ML estimates for possibly hypothetical materials (not first-principles results)

Compound & Space group & Theory & Remark & Highest phonon wavenumber at q = 0 (without LO–TO splitting) [1/cm] \\
\hline
ScInO$_3$ & #194 & ML-DFT (r2SCAN) & without LO-TO splitting & 679 \\
Ac3Sc5O12 & Ia-3d & ML-r²SCANh & without LO-TO splitting & 718 \\
BiAuF$_6$ & #146 & ML-DFT (r2SCAN) & without LO-TO splitting & 552 \\
K6Na2Cu3H11 & P-3m1 & ML-DFT (r2SCAN) & without LO-TO splitting & 1564 \\
CdNb$_2$(As$_2$O$_7$)$_2$ & #91 & ML-r²SCAN+U & without LO-TO splitting & 996 \\
Li$_3$Ac$_6$Nb$_4$Ag$_5$O$_{23}$ & #6 & ML-DFT (r2SCAN) & without LO-TO splitting & 788 \\
Ba$_8$Be$_2$TiSi$_5$Al$_4$O$_{28}$ & #1 & ML-DFT (r2SCAN) & without LO-TO splitting & 1067 \\
strontium titanate (SrTiO$_3$) & #99 & ML-DFT (r2SCAN) & without LO-TO splitting & 667 \\
K$_2$Na$_2$HgSb$_2$ & #1 & ML-DFT (r2SCAN) & without LO-TO splitting & 201 \\
Zr$_2$Pd & #139 & ML-DFT (r2SCAN) & without LO-TO splitting & 217 \\
Na$_4$Ac$_3$NpSiS$_{11}$ & #173 & ML-DFT (r2SCAN) & without LO-TO splitting & 492 \\
BaSr3Hf2O7S & Cmmm & ML-DFT (r2SCAN) & without LO-TO splitting & 767 \\
Mg2InGa3Sn2As8 & Pc & ML-HSEsol & without LO-TO splitting & 309 \\
Y$_2$MgGeO$_6$ & #81 & ML-hybrid DFT (HSE06) & without LO-TO splitting & 738 \\
BaCo4InTi7 & P-1 & ML-r²SCAN+U & without LO-TO splitting & 311 \\
HgSbSe & #156 & ML-r²SCAN+rVV10 & without LO-TO splitting & 172 \\
CuFeCOCl$_4$ & #2 & ML-r²SCAN+rVV10 & without LO-TO splitting & 2146 \\
Sc5Se2S3F5 & C2221 & ML-HSEsol & without LO-TO splitting & 513 \\
Cs$_4$Rb$_2$RaPa$_2$Se$_{11}$ & #10 & ML-r²SCAN+rVV10 & without LO-TO splitting & 270 \\
Ba$_2$MnO$_3$ & #62 & ML-r²SCAN+U & without LO-TO splitting & 510 \\
LiSnS$_2$ & #122 & ML-DFT (r2SCAN) & without LO-TO splitting & 361 \\
chalcopyrite BeGeP$_2$ & - & ML-hybrid DFT (HSE06) & without LO-TO splitting & 604 \\
manganese mononitride (MnN) & #62 & ML-DFT (r2SCAN) & without LO-TO splitting & 608 \\
Ba3H2Si2O6 & P-1 & ML-DFT (r2SCAN) & without LO-TO splitting & 1531 \\